K2RbAlSnCl10 (P-1) by ML-r2SCAN+rVV10 shifted to the HSE06 gap => n (E ∥ c, λ = 589 nm) 1.70
NdMoO4Br (P-1), O vacancy (V(O)), in the growth limit that most favours this defect by ML-r2SCAN with HSE06 band edges (remark: further charges may be stable) => charge-state +2 formation energy (E_F at the VB maximum) -1.12 eV
C7H3Cl2N (C2/m) by ML-r2SCAN + spin-orbit coupling => r2SCAN-calculated gap including spin-orbit effects 3.44 eV
Ba4InO2 (Ima2) by ML-r2SCAN+rVV10 => compressional wave velocity 2.90 km/s